Zr3Pb on top of a-HfO2
functional: ML-r2SCAN meta-GGA
remark: a learned potential made the glass
work of separation W_sep without relaxation: 2.40 J/m^2

crystalline Si3ZrN4 on top of a-HfO2, with 4.5 O/nm² at the interface
functional: ML-r2SCAN meta-GGA
remark: a learned potential made the glass
work of separation W_sep without relaxation: 4.64 J/m^2

crystalline FeWC2 on top of a-Al2O3
functional: ML-r2SCAN meta-GGA
remark: a learned potential made the glass
work of separation W_sep without relaxation: 1.02 J/m^2

Mo3In on top of a-ZrO2
functional: ML-r2SCAN meta-GGA
remark: a learned potential made the glass
work of separation W_sep without relaxation: 1.13 J/m^2

crystalline NbRu on top of a-HfO2
functional: ML-r2SCAN meta-GGA
remark: a learned potential made the glass
work of separation W_sep without relaxation: 3.18 J/m^2

largely disordered CoCr on top of a-HfO2, with 7 O/nm² at the interface
functional: ML-r2SCAN meta-GGA
remark: a learned potential made the glass
work of separation W_sep without relaxation: 2.61 J/m^2

largely disordered Cd3Ca on top of a-Al2O3
functional: ML-r2SCAN meta-GGA
remark: a learned potential made the glass
work of separation W_sep without relaxation: 1.95 J/m^2

crystalline TaTiN2 on top of a-SiO2
functional: ML-r2SCAN meta-GGA
remark: a learned potential made the glass
work of separation W_sep without relaxation: 0.42 J/m^2

CrV on top of a-ZrO2
functional: ML-r2SCAN meta-GGA
remark: a learned potential made the glass
work of separation W_sep without relaxation: 3.58 J/m^2

Be3W on top of a-HfO2, with 4.5 O/nm² at the interface
functional: ML-r2SCAN meta-GGA
remark: a learned potential made the glass
work of separation W_sep without relaxation: 3.63 J/m^2

Pt3Cu on top of a-SiO2
functional: ML-r2SCAN meta-GGA
remark: a learned potential made the glass
work of separation W_sep without relaxation: 0.54 J/m^2

crystalline CdNb on top of a-Al2O3, with 2 O/nm² at the interface
functional: ML-r2SCAN meta-GGA
remark: a learned potential made the glass
work of separation W_sep without relaxation: 2.19 J/m^2

crystalline AgTi on top of a-HfO2, with 2 O/nm² at the interface
functional: ML-r2SCAN meta-GGA
remark: a learned potential made the glass
work of separation W_sep without relaxation: 3.29 J/m^2

TcLa on top of a-HfO2
functional: ML-r2SCAN meta-GGA
remark: a learned potential made the glass
work of separation W_sep without relaxation: 2.69 J/m^2

VOs on top of a-SiO2
functional: ML-r2SCAN meta-GGA
remark: a learned potential made the glass
work of separation W_sep without relaxation: 1.84 J/m^2

largely disordered W on amorphous ZrO2 with 4.5 O/nm² between them
functional: ML-r2SCAN meta-GGA
remark: a learned potential made the glass
work of separation W_sep without relaxation: 3.50 J/m^2